Estimated by a model fitted to DFT

When Lu substituting Si and migrating via a Si vacancy with charge +3 in SiC (3C) is calculated with surrogate r2SCAN, the activation energy for migration is 5.7 eV.

We ran surrogate HSE06 on Ru migration by the interstitial mechanism in HfO2 [Pca21] (polar orthorhombic, charge +2) and found that its long-range migration barrier is 3.28 eV.